Properties predicted by machine learning for materials that may not exist.

We ran ML-r2SCAN on Sc$_5$MgZr$_4$ [P4/mmm] and found that its largest intraband plasma frequency is 3.3 eV.
When LiFrIn$_2$ [Cmcm] is calculated with ML-r2SCAN, the largest intraband plasma frequency is 2.5 eV.
We ran ML-r2SCAN on La$_4$Al$_{22}$ZnGa$_3$Pd$_6$ [I$\bar{4}$m2] and found that its largest intraband plasma frequency is 4.1 eV.
When Pt2Sn3 [P63/mmc] is calculated with ML-r2SCAN, the largest intraband plasma frequency is 6.1 eV.
We ran ML-r2SCAN on Ti$_2$Cr$_3$Fe [R$\bar{3}$m] and found that its largest intraband plasma frequency is 3.9 eV.
When LuVSe2 [P4/mmm] is calculated with ML-r2SCAN, the largest intraband plasma frequency is 3.4 eV.
We ran ML-r2SCAN on SrPtSn$_4$ [P2$_1$/m] and found that its largest intraband plasma frequency is 4.8 eV.
When Mg$_3$Zr$_2$Mn$_2$Ga$_6$Co$_5$Rh$_3$ [P$\bar{6}$2m] is calculated with ML-r2SCAN, the largest intraband plasma frequency is 2.5 eV.
When Y$_8$Bi$_4$Ir$_3$ [Cmcm] is calculated with ML-r2SCAN+rVV10, the largest intraband plasma frequency is 2.0 eV.
When LaGa$_8$Si$_7$Rh$_8$ [P$\bar{3}$m1] is calculated with ML-r2SCAN, the largest intraband plasma frequency is 3.9 eV.
When Y$_4$RhTe$_2$O [P2/m] is calculated with ML-r2SCAN+rVV10, the largest intraband plasma frequency is 3.0 eV.
We ran ML-r2SCAN on Ti$_3$Ni$_4$Zr$_4$ [Immm] and found that its largest intraband plasma frequency is 3.1 eV.